{"compound": "amorphous Fe52B38Co10", "method": "ML-DFT (r2SCAN)", "remark": "a learned potential made the glass", "energy of formation [eV/atom]": -0.04}
{"compound": "Ca2Ge3O8", "space_group": "No. 12", "system": "Al_Ge", "method": "ML-hybrid DFT (HSE06)", "remark": "further charges may be stable", "acceptor ionization energy (0/-) [eV]": 1.01}
{"compound": "PtTe in contact with AlSb(001)", "method": "ML-DFT (r2SCAN)", "energy per unit interface area [J m⁻²]": 0.11}
{"compound": "KAgI2", "space_group": "No. 140", "method": "ML-r²SCAN+rVV10", "remark": "without LO-TO splitting", "top zone-centre optical mode [cm⁻¹]": 135}
{"compound": "Ca4Rh3Ir", "space_group": "No. 123", "method": "ML-DFT (r2SCAN)", "modulus of elasticity in shear [GPa]": 33.2}
{"compound": "YB2O4F", "space_group": "No. 145", "system": "O_i", "method": "ML-r²SCAN with HSE06 band edges", "remark": "further charges may be stable", "(+/0) defect level above the top of the valence band [eV]": 1.13}
{"compound": "Mg4CaS5", "space_group": "No. 119", "system": "at a temperature of 300 K", "method": "ML-DFT (r2SCAN)", "phonon thermal conductivity of the isotopically pure crystal [W m-1 K-1]": 15.4}
{"compound": "SrGa2Mg2", "space_group": "No. 139", "system": "(112) face", "method": "ML-DFT (r2SCAN)", "work function φ [eV]": 3.60}
{"compound": "Rh", "space_group": "No. 225", "system": "isolated Y impurity", "method": "ML-DFT (r2SCAN)", "dissolution energy from the elemental solute [eV]": -1.12}
{"compound": "Ba4(CN2)2N", "space_group": "C2/m", "system": "neutral N vacancy, N-rich", "method": "ML-DFT (r2SCAN)", "E_form [eV]": 1.76}
{"compound": "LuBiAl2(BO3)4", "space_group": "No. 1", "system": "(010) face", "method": "ML-DFT (r2SCAN)", "surface energy γ [J m⁻²]": 0.95}
{"compound": "film of TiAl(101) on PbF2(110) (fluorite structure)", "method": "ML-r²SCAN+rVV10", "remark": "this method failed a lab check", "ideal work of separation (W_sep) [J m⁻²]": 1.49}
{"compound": "VCr3B8", "space_group": "No. 6", "system": "(102) face", "method": "ML-RPBE", "adsorption energy of CO calculated with the RPBE functional [eV]": -1.37}
{"compound": "TiSi2(001) (Cmcm) on a trigonal Mg3Nb6O11(10-10) substrate", "method": "ML-r²SCAN+rVV10", "remark": "this method failed a lab check", "separation work [J m⁻²]": 2.01}
{"compound": "Ba2CeTiO6", "space_group": "No. 225", "method": "ML-DFT (r2SCAN)", "static dielectric constant ε0": 58.4}
{"compound": "hexagonal Zn(0001)/orthorhombic inverse perovskite Sr3SiO(010) contact", "method": "ML-r²SCAN+rVV10 with HSE06 band edges", "remark": "this method failed a lab check", "Schottky barrier to the conduction band [eV]": 0.75}